Rough figures, taken from calculations and perturbed at random

{"compound": "HfO2", "space_group": "P21/c", "system": "diffusing C interstitials in charge state -2, monoclinic", "method": "approximate HSE06", "diffusion barrier (within the (1 0 0) plane) [eV]": 2.07}